Zn₄PtCa₅ (P4/mmm, #123) by ML-DFT-r2SCAN -> universal anisotropy factor A_U 0.37
BaIn₇Cu₂GePd₈ (Pm, #6) by ML-DFT-r2SCAN -> density of states at the Fermi level with spin-orbit coupling 0.369 per eV per atom
CoAl (110) deposited on brookite-structured TiO₂ (001) by ML-r2SCAN+rVV10 (remark: this method failed a lab check) -> contact angle 119 deg
Ta₃SbP₆O₂₄ (R3, #146) by ML-DFT-HSE06 -> predicted lowest direct bandgap including spin-orbit interaction 3.43 eV
SnK₄F₆ (R3̄c, #167) by ML-r2SCAN shifted to the HSE06 gap + spin-orbit coupling -> ordinary refractive index at 589 nm 1.57
NbLiO₃ (Pnna, #52) by ML-DFT-HSE06 -> predicted band-gap energy (incl. SOC) 4.80 eV
TiCaO₃ (Pnma, #62), (100) face by ML-DFT-r2SCAN -> predicted energy gap at the surface 2.66 eV
SnCa₅Sb₂ (I4/mcm, #140) by ML-DFT-r2SCAN -> net spin moment 0.003 μB/atom
In₁₅Al₂TiTa₂O₁₇ (Pmm2, #25) by ML-DFT-r2SCAN -> Poisson coefficient 0.280
Ga₆CaTe₁₀ (C2, #5), temp. 300 K by ML-r2SCAN+rVV10 -> ρc_v 1.23 MJ/(m³ K)
CoI₂O₈ (R3̄, #148) by ML-r2SCAN+rVV10 shifted to the HSE06 gap -> ordinary refractive index at 589 nm 2.08
Dy3B4N3O18 (Imm2) by ML-DFT-r2SCAN -> widest gap in the phonon density of states 195 cm^-1